Surrogate-model predictions for materials that may not exist (not simulated directly):

[ML-r2SCAN with HSE06 band edges] TiS₂O₆ (P2₁/c, #14), S interstitial (Sᵢ), in the growth limit that most favours this defect (remark: further charges may be stable): formation energy with the Fermi level at midgap = 1.02 eV